Surrogate-model predictions

compound, symmetry, case, method, result
β-Si3N4, -, Nb in place of one Si atom paired with P in place of one Si atom, ML-HSE06, binding energy for Nb_Si(+1) + P_Si(+1) → Nb_Si–P_Si(+2) -0.38 eV
beta-SiC, -, complex of one Be atom in place of a host Si atom and an extra Na atom between lattice sites at nearest-neighbour separation, surrogate HSE06, binding energy (positive if they attract) (Be_Si(-1) + Na_i(+1) → Be_Si–Na_i(0)) 1.1 eV
wurtzite GaN, -, Cd replacing a Ga atom paired with substitutional Hf on the Ga sublattice, ML-estimated HSE06, pair binding energy for a Fermi level at the valence band's top 0.16 eV
antiferrodistortive SrTiO3, -, complex of Al at a Sr site and a Cl atom at an interstitial site, ML-HSE06, binding energy when E_F lies at the host's own trapped hole's level 0.44 eV
monoclinic HfO2, P21/c, interstitial Cu atom in the first coordination shell of an extra Li atom between lattice sites, ML-estimated HSE06, E_B (neutral) 1.39 eV
hafnon (HfSiO4), -, 1NN complex of one Si atom in place of a host Hf atom with the Ge-on-Hf substitution, ML-estimated HSE06, binding energy for Ge_Hf(-2) + Si_Hf(-1) → Ge_Hf–Si_Hf(-3) 0.02 eV
zinc-blende CdTe, -, complex of substitutional F on the Te site and B at a site normally held by Cd at nearest-neighbour separation, ML-estimated HSE06, binding energy when E_F lies at the conduction band's bottom 0.67 eV
alpha-Al2O3, -, complex of As replacing an O atom and a V_O vacancy, ML-predicted HSE06, binding energy (positive if they attract) (As_O(+3) + v_O(+2) → As_O–v_O(+5)) -0.84 eV